Pt₂NiAl (No. 123), neutral nickel vacancy, Ni-rich / ML-DFT (r2SCAN) / ΔE_f 1.31 eV
BiGa₂Al(BS₃)₄ (No. 5), neutral bismuth vacancy, Bi-rich / ML-DFT (r2SCAN) / ΔE_f 3.38 eV
Ba₄AlTaO₈ (No. 65), neutral oxygen vacancy, O-rich / ML-DFT (r2SCAN) / ΔE_f 6.50 eV
YZn₂MoO₆ (No. 29), neutral oxygen vacancy, O-rich / ML-DFT (r2SCAN) / ΔE_f 4.27 eV